Formula  Space group  Method  States at the Fermi level [per eV per atom]
As2FOsRh  No. 119  ML-r2SCAN  0.291
B2La2Ru  No. 216  ML-r2SCAN  0.485
Ba3Cu5  No. 63  ML-r2SCAN  0.521
CCa2MnPd  No. 123  ML-r2SCAN  0.338